Surrogate-model predictions

crystal & system & functional & remark & result \\
\hline
wurtzite GaN & first-neighbour pair formed by the Cd-on-Ga substitution and the Zn-on-Ga substitution & surrogate HSE06 & - & neutral binding energy 0.36 eV \\
rock-salt MgO & Zn_Mg-C_i pair & ML-HSE06 & shallow levels aren't counted & (+4/+2) level measured from the valence band maximum 1.48 eV \\